Calculated results with some random noise added

Al2O3, -4 state of Mg substituting Al and migrating via a Al vacancy, corundum; approximate HSE06 (remark: 1 of the search's elastic bands or relaxations gave no result, which could hide a lower path; The guest and the vacancy have formal charges of one sign, so they may repel, and be kept together only by the definition); migration barrier (within the (0 0 1) plane): 2.75 eV
HfZrO4 (space group Pc), nearest-neighbor pair of W in place of one Hf atom and a Sc atom occupying a Hf site, an ordered alloy; approximate HSE06; -1/-2 thermodynamic level below the CBM: 0.48 eV
β-Si3N4 (space group P63/m), interstitial H atom directly beside a single B atom replacing Si; approximate HSE06; thermodynamic charge transition level (0/-2) from the valence band: 4.07 eV
Ge, Cl(i) with charge +1, diamond-cubic; approximate r2SCAN; migration barrier (in all three dimensions): 1.43 eV
ZrO2, N_O–V_O complex, q = +1, monoclinic; approximate r2SCAN; migration enthalpy (within the (1 0 0) plane): 2.41 eV
monoclinic HfO2, Hf-site Ta with an adjacent Hf vacancy [-3]; approximate r2SCAN; migration enthalpy (along [0 0 1]): 3.38 eV
fluorite CaF2, O_F-F_i pair; approximate HSE06 (remark: O_F–F_i(-2) is lower with its parts further apart); -1/-2 thermodynamic level (from VBM): 4.98 eV
alpha-GaN, Cd on the Ga sublattice paired with one In atom in place of a host Ga atom at nearest-neighbour distance; approximate HSE06; ε(0/-1) above the valence band maximum: 0.92 eV
4H-SiC, Cl on C's site next to P on C's site; approximate HSE06; binding energy (positive if they attract) (Cl_C(0) + P_C(+1) → Cl_C–P_C(+1)): -0.29 eV
zinc-blende GaAs (space group F-43m), In_Ga-N_As pair; approximate HSE06; binding energy for all-neutral constituents: 0.24 eV
ZrSiO4 (space group I41/amd), La migration by the interstitial mechanism, zircon-type, charge +3; approximate r2SCAN (remark: In r2SCAN a form with the displaced host atom further from the guest, or the host further rearranged, lies up to 0.2 eV below the lowest compact form); migration energy (along [0 0 1]): 1.84 eV
bixbyite Sc2O3, vacancy left by a missing Sc atom in the first coordination shell of Al at a site normally held by Sc; approximate HSE06; binding energy for Al_Sc(0) + v_Sc(-3) → Al_Sc–v_Sc(-3): -0.27 eV
crystalline InGaZnO4, with Ga and Zn ordered in rows, 1NN complex of the Zn vacancy with the W-on-In substitution; approximate HSE06; +2/+1 thermodynamic level below the CBM: 2.51 eV
zinc-blende SiGe (space group F-43m), nearest-neighbor pair of a B_Si substitution and B replacing a Ge atom, an ordered alloy; approximate HSE06 (remark: at or just beyond a band edge in HSE06); distance of the 0/-2 level below the conduction band: 1.28 eV
anatase (TiO2), Al at a site normally held by Ti next to the Mg_Ti substitutional defect; approximate HSE06 (remark: the host may rearrange around Al_Ti–Mg_Ti(+1); a lower state of Al_Ti–Mg_Ti(+1) may be missing; the host may rearrange around Mg_Ti(+1)); reaction energy gain for Al_Ti(0) + Mg_Ti(+1) → Al_Ti–Mg_Ti(+1): 1.55 eV
wurtzite AlN (space group P63mc), S at a site normally held by N in the first coordination shell of substitutional S on the N site; approximate HSE06; ε(0/-1) referenced to the valence band edge: 5.34 eV